Output of a DFT surrogate for materials that may not exist:

At the ML-r2SCAN meta-GGA level, a (100)-oriented surface of BaZrO3 in Pm-3m (from the bulk band edges) shows an ionization potential of 4.96 eV. At the ML-HSE06 hybrid DFT level, the (001) surface of NaLa2RuO6 in P21/c (from the bulk band edges) shows an ionization potential of 4.35 eV. According to ML-HSE06 hybrid DFT, a (11-20)-oriented surface of ordered K0.5Na0.5InS2 in R-3m (from the bulk band edges) has an ionization potential of 5.91 eV. According to ML-HSE06 hybrid DFT, a (20-21)-oriented surface of CaHfN2 in P6_3mc (from the bulk band edges) has an ionization potential of 3.41 eV. At the ML-HSE06 hybrid DFT level, the (110) surface of PbTiS3 in P2/c (from the bulk band edges) shows an ionization potential of 5.68 eV. At the ML-r2SCAN meta-GGA level, a (010)-oriented surface of SrSnO2 in P2_1/c (from the bulk band edges) shows an ionization potential of 4.07 eV. At the ML-HSE06 hybrid DFT level, a (010)-oriented surface of K3V3In6O17 in Cmcm (from the bulk band edges) shows an ionization potential of 4.16 eV. According to ML-r2SCAN+rVV10, a (101)-oriented surface of BeGeSb2 in I-42d (from the bulk band edges) has an ionization potential of 4.34 eV. At the ML-r2SCAN+rVV10 level, a (001)-oriented surface of Li3Y2ScTe6 in C2/m (from the bulk band edges) shows an ionization potential of 4.11 eV. According to ML-r2SCAN meta-GGA, a (1-10)-oriented surface of BaTl6O4(VO4)4 in P-1 (from the bulk band edges) has an ionization potential of 7.04 eV. According to ML-HSE06 hybrid DFT, a (0001)-oriented surface of RbTaO3 in P6_3/mmc (from the bulk band edges) has an ionization potential of 5.19 eV. According to ML-r2SCAN+rVV10, the (01-1) surface of Ti6IrF10 in P-1 (from the bulk band edges) has an ionization potential of 3.92 eV. According to ML-r2SCAN+rVV10, the (130) surface of Te5H2As6 in Pbam (from the bulk band edges) has an ionization potential of 4.80 eV. At the ML-r2SCAN meta-GGA level, a (100)-oriented surface of LaTiF7 in P2_1 (from the bulk band edges) shows an ionization potential of 10.50 eV. At the ML-r2SCAN meta-GGA level, a (01-12)-oriented surface of Ga6Si5 in R-3c (from the bulk band edges) shows an ionization potential of 4.78 eV. According to ML-HSE06 hybrid DFT, a (001)-oriented surface of ordered CuIn0.5Al0.5Te2 in I-42m (from the bulk band edges) has an ionization potential of 4.95 eV. According to ML-HSE06 hybrid DFT, a (111)-oriented surface of Rb4PuF10 in P4/m (from the bulk band edges) has an ionization potential of 8.23 eV. According to ML-HSE06 hybrid DFT, the (001) surface of TiP2O3Br8 in P-1 (from the bulk band edges) has an ionization potential of 7.38 eV. At the ML-HSE06 hybrid DFT level, a (100)-oriented surface of Ba2CoWO6 in P2_1/c (from the bulk band edges) shows an ionization potential of 5.26 eV. At the ML-r2SCAN+rVV10 level, a (100)-oriented surface of Zn(OH)F in P2_1/c (from the bulk band edges) shows an ionization potential of 7.00 eV. At the ML-r2SCAN meta-GGA level, a (100)-oriented surface of Ca3PtS4 in P4_2/m (from the bulk band edges) shows an ionization potential of 4.27 eV. According to ML-HSE06 hybrid DFT, a (110)-oriented surface of Eu2CoSi2O7 in C2/c (from the bulk band edges) has an ionization potential of 4.02 eV. According to ML-r2SCAN meta-GGA, a (110)-oriented surface of ordered Mg0.5Zn0.5Sb0.5P1.5 in C2 (from the bulk band edges) has an ionization potential of 5.20 eV. According to ML-r2SCAN meta-GGA, a (021)-oriented surface of TlCuNpS3 in Cmcm (from the bulk band edges) has an ionization potential of 5.23 eV. According to ML-r2SCAN meta-GGA, a (001)-oriented surface of TmOCl in P4/nmm (from the bulk band edges) (remark: 4f levels left out) has an ionization potential of 7.87 eV. According to ML-r2SCAN+rVV10, a (0001)-oriented surface of CsLuSe2 in R-3m (from the bulk band edges) has an ionization potential of 1.72 eV. At the ML-r2SCAN meta-GGA level, a (11-1)-oriented surface of LiAgF4 in C2/c (from the bulk band edges) shows an ionization potential of 9.35 eV. At the ML-HSE06 hybrid DFT level, the (110) surface of Ba2SrGe3O9 in Cmm2 (from the bulk band edges) shows an ionization potential of 7.01 eV. At the ML-r2SCAN+U level, a (01-1)-oriented surface of Sn(AsO4)(OH) in P-1 (from the bulk band edges) shows an ionization potential of 8.61 eV. At the ML-r2SCAN meta-GGA level, the (010) surface of SrBaYRuO6 in Pc (from the bulk band edges) shows an ionization potential of 5.36 eV. According to ML-HSE06 hybrid DFT, the (100) surface of NaGaCl4 in P21/c (from the bulk band edges) has an ionization potential of 8.79 eV. According to ML-HSE06 hybrid DFT, the (11-1) surface of NpF4 in C2/c (from the bulk band edges) has an ionization potential of 9.34 eV.